# Output of a DFT surrogate for known or invented materials (not simulated directly)

Fe₅Mo₅Se₈O₁₂ [Pm], neutral O monovacancy, O-rich conditions; ML-r²SCAN; formation energy E_f 3.95 eV
RhS₂O₆F₂ [P1̄], neutral O monovacancy, O-rich conditions; ML-r²SCAN; formation energy E_f 2.40 eV
BaZn₂(VO₄)₂ [R3̄], neutral O monovacancy, O-rich conditions; ML-r²SCAN; formation energy E_f 4.72 eV
Nb₃Te₄ [P6₃/m], neutral Nb monovacancy, Nb-rich conditions; ML-r²SCAN; formation energy E_f 1.38 eV